Estimated by a model fitted to DFT

film of Im3̄m W (100) on C2/m Nb₂Se (001) by ML-r2SCAN+rVV10 => interface separation energy 2.9 J m-2
film of I4/mcm Co₂B (110) on Fm3̄m Ag (100) by ML-r2SCAN+rVV10 => interface separation energy 2.94 J m-2
Fe(110) on AlPO4(10−12) (berlinite structure) by ML-r2SCAN+rVV10 (remark: this method failed a lab check: a work of adhesion's change between two substrates) => work of interfacial separation per unit area 1.43 J m-2
P4mm BaTiO3(110) on Pnma YScO3(100) by ML-r2SCAN+rVV10 => interface separation energy 2.69 J m-2
film of I4/m Ta₄N₅ (100) on P4₂/mnm CrO₂ (100) by ML-r2SCAN+rVV10 => interface separation energy 2.73 J m-2
film of R3̄m BaGeF₆ (011̄2) on Pnma Ca₂Si (001) by ML-r2SCAN+rVV10 => interface separation energy 1.47 J m-2
Pm-3m LuMg(110) on P6/mmm LaGa2(10-11) by ML-r2SCAN+rVV10 => interface separation energy 2.13 J m-2
film of P6/mmm SrPd₅ (101̄0) on P6₃/mmc Cd (0001) by ML-r2SCAN+rVV10 => interface separation energy 2.8 J m-2
film of P6̄m2 ZrTe (101̄0) on Cmcm Hf₃AlN (001) by ML-r2SCAN+rVV10 => interface separation energy 1.52 J m-2
film of Cmcm TiSi₂ (001) on P2/c InTaO₄ (111̄) by ML-r2SCAN+rVV10 (remark: this method failed a lab check: work of separation) => interface separation energy 1.4 J m-2
Pm-3m VTc(110) on I-42d CdSiAs2(101) by ML-r2SCAN+rVV10 (remark: this method failed a lab check: work of separation) => interface separation energy 2.15 J m-2
film of I4̄2m Zr₃GeO₈ (001) on Pa3̄ MgTe₂ (100) by ML-r2SCAN+rVV10 => interface separation energy 0.77 J m-2
Pb (001)/Nb₂C (011̄2) interface by ML-r2SCAN+rVV10 (remark: this method has passed no lab check, and failed one on pairs that react) => work of interfacial separation per unit area 2.15 J m-2
film of P6₃/mcm Sc₅Ge₃ (0001) on F4̄3m GaP (111)B by ML-r2SCAN+rVV10 (remark: this method failed a lab check: work of separation) => interface separation energy 2.8 J m-2
Pnma PtSi(100) on Fm-3m CaF2(110) by ML-r2SCAN+rVV10 (remark: this method failed a lab check: work of separation) => interface separation energy 0.76 J m-2
film of Pm3̄m ScPt₃ (111) on P6₃/mmc Nb₄AlC₃ (0001) by ML-r2SCAN+rVV10 => interface separation energy 4.75 J m-2
Pm-3m TmTl(110) on Cmcm TiSi2(021) by ML-r2SCAN+rVV10 => interface separation energy 2.23 J m-2
film of Fd3̄m Ge (110) on P4̄m2 InGaP₂ (112) [zincblende (110)] by ML-r2SCAN+rVV10 => interface separation energy 2.12 J m-2
film of Pnma Sr₃SiO (100) on I4̄2d CuAlS₂ (110) by ML-r2SCAN+rVV10 => interface separation energy 1.13 J m-2
film of Pbam PbZrO₃ (001) on P4₂/ncm AuI (001) by ML-r2SCAN+rVV10 => interface separation energy 0.36 J m-2
film of R3̄m CuGaO₂ (011̄2) on R3̄m B₆As (101̄1) by ML-r2SCAN+rVV10 => interface separation energy 1.35 J m-2
film of Im3̄m W (111) on P6/mmm YSi₂ (101̄1) by ML-r2SCAN+rVV10 => interface separation energy 3.92 J m-2
P-4m2 InGaP2(112) [zincblende (110)] on I-42d CuGaSe2(110) by ML-r2SCAN+rVV10 => interface separation energy 1.47 J m-2
Fm-3m Cu(111) on Pm-3m RuAl(111) by ML-r2SCAN+rVV10 => interface separation energy 3.82 J m-2